Estimates from a network trained on simulations for real and hypothetical materials (not simulated directly):

Q: What does ML-r2SCAN+rVV10 give for amorphous Si$_{31.2}$P$_{4.7}$O$_{44.2}$N$_{19.9}$ (remark: a learned potential made the glass)?
A: The density is 2.54 g/cm³.

Task: estimate the ML-r2SCAN+rVV10 result for amorphous niobium bismuth oxide (Nb$_{0.53}$Bi$_{0.47}$O$_{2.03}$) (remark: a learned potential made the glass).
Answer: density 6.44 g/cm³

Task: estimate the ML-r²SCAN result for amorphous Mn-B (22 at.% B, balance Mn) (remark: a learned potential made the glass).
Answer: density 6.14 g/cm³

Task: estimate the ML-r2SCAN+rVV10 result for amorphous Si$_{31.1}$B$_{4.8}$Al$_{4}$O$_{30.1}$N$_{30.1}$ (remark: a learned potential made the glass).
Answer: density 2.67 g/cm³

Task: estimate the ML-r2SCAN+rVV10 result for amorphous S-B-Se-Si (32 at.% B, 23 at.% Se and 7 at.% Si, balance S) (remark: a learned potential made the glass).
Answer: density 2.68 g/cm³

Q: What does ML-r2SCAN+rVV10 give for amorphous aluminum hafnium boron oxide (Al$_{0.39}$Hf$_{0.34}$B$_{0.27}$O$_{1.67}$) (remark: a learned potential made the glass)?
A: The density is 5.51 g/cm³.

Task: estimate the ML-r2SCAN+rVV10 result for amorphous Te-As-Se (20 at.% As and 6 at.% Se, balance Te) (remark: a learned potential made the glass).
Answer: density 5.51 g/cm³

Q: What does ML-r2SCAN+rVV10 give for amorphous Mn10Sn4Te86 (remark: a learned potential made the glass)?
A: The density is 5.75 g/cm³.

Q: What does ML-r2SCAN+rVV10 give for amorphous hafnium aluminum strontium oxide (Hf$_{0.66}$Al$_{0.27}$Sr$_{0.07}$O$_{1.795}$) (remark: a learned potential made the glass)?
A: The density is 7.74 g/cm³.

Q: What does ML-r2SCAN+rVV10 give for amorphous Ge45Sb20Se35 (remark: a learned potential made the glass)?
A: The density is 5.16 g/cm³.

Q: What does ML-r2SCAN+rVV10 give for amorphous silicon yttrium zirconium oxide (Si$_{0.65}$Y$_{0.2}$Zr$_{0.15}$O$_{1.9}$) (remark: a learned potential made the glass)?
A: The density is 3.34 g/cm³.

Task: estimate the ML-r2SCAN+rVV10 result for amorphous Si-Ti-Mg-O (cation ratio Si:Ti:Mg = 87:8:5) (remark: a learned potential made the glass).
Answer: density 2.31 g/cm³

Task: estimate the ML-r2SCAN+rVV10 result for amorphous Se-Si (36 at.% Si, balance Se) (remark: a learned potential made the glass).
Answer: density 3.20 g/cm³

Task: estimate the ML-r²SCAN result for amorphous W-Ti-Hf (15 at.% Ti and 9 at.% Hf, balance W) (remark: a learned potential made the glass).
Answer: density 15.87 g/cm³

Q: What does ML-r2SCAN+rVV10 give for amorphous Si78As22 oxide (remark: a learned potential made the glass)?
A: The density is 2.60 g/cm³.

Task: estimate the ML-r2SCAN+rVV10 result for amorphous Ge-Te-Zn (38 at.% Te and 18 at.% Zn, balance Ge) (remark: a learned potential made the glass).
Answer: density 5.43 g/cm³

Task: estimate the ML-r2SCAN+rVV10 result for amorphous Ge-Te-Sb (34 at.% Te and 21 at.% Sb, balance Ge) (remark: a learned potential made the glass).
Answer: density 5.63 g/cm³

Task: estimate the ML-r2SCAN+rVV10 result for amorphous titanium germanium tungsten oxide (Ti$_{0.67}$Ge$_{0.23}$W$_{0.1}$O$_{2.1}$) (remark: a learned potential made the glass).
Answer: density 4.25 g/cm³

Task: estimate the ML-r2SCAN+rVV10 result for amorphous Ga32Sb16Se28Te24 (remark: a learned potential made the glass).
Answer: density 5.26 g/cm³

Task: estimate the ML-r2SCAN+rVV10 result for amorphous aluminum phosphorus silicon boron oxide (Al$_{0.46}$P$_{0.22}$Si$_{0.19}$B$_{0.13}$O$_{1.815}$) (remark: a learned potential made the glass).
Answer: density 2.48 g/cm³

Q: What does ML-r2SCAN+rVV10 give for amorphous Te-Sb-Ge-S (19 at.% Sb, 18 at.% Ge and 10 at.% S, balance Te) (remark: a learned potential made the glass)?
A: The density is 5.36 g/cm³.

Task: estimate the ML-r2SCAN+rVV10 result for amorphous tin zirconium strontium oxide (Sn$_{0.75}$Zr$_{0.13}$Sr$_{0.12}$O$_{1.88}$) (remark: a learned potential made the glass).
Answer: density 6.12 g/cm³

Q: What does ML-r2SCAN+rVV10 give for amorphous As28W33Te39 (remark: a learned potential made the glass)?
A: The density is 8.18 g/cm³.

Task: estimate the ML-r²SCAN result for amorphous Co-Nb-B (15 at.% Nb and 10 at.% B, balance Co) (remark: a learned potential made the glass).
Answer: density 8.67 g/cm³